Machine-learning estimates for real and hypothetical materials:

an ML model of the study of a defect (r²SCAN, against HSE06's band edges, with one trapped carrier's self-interaction removed) run on Sc2Si2O7 [P4_12_12, tetragonal], Na interstitial (remark: further charges may be stable) finished: defect formation energy at mid-gap under the most favorable growth conditions = 1.8 eV
ML-r²SCAN run on amorphous As69Al31 oxynitride with 8% N (remark: a learned potential made the glass) finished: E_form = -2.1 eV atom⁻¹
ML-HSE06 on a learned potential's paths run on Cu2BeSiTe4 [I-42m, tetragonal], Cu_i diffusion, ion charge: 1, path: the easiest finished: diffusion energy barrier = 0.2 eV
ML-r²SCAN+U run on Ca2Zn3Ge7WO22(100) surface [C2, monoclinic] finished: E_vac − E_VBM = 7.2 eV
ML-r²SCAN+rVV10 with HSE06 band edges run on RuAl(110) on MgO(001) (rock salt structure) finished: Schottky barrier to the conduction band = 3.5 eV
ML-HSE06+SOC run on AlAs1−xPx (x = 0.125)/GaAs1−xSbx (x = 0.6875) interface on InP(001) (remark: this method failed a lab check) finished: band offset VBM(AlAs0.875P0.125) − VBM(GaAs0.3125Sb0.6875) = -1.0 eV
ML-r²SCAN with HSE06 band edges run on film of PdH on AlGaN2 (0001) (remark: this method failed a lab check) finished: Schottky barrier to the conduction band = 2.4 eV
ML-r²SCAN+U+rVV10 run on Rb4Na2Ni3Hg6Br24 [P-1, triclinic] finished: predicted VBM–CBM gap = 2.0 eV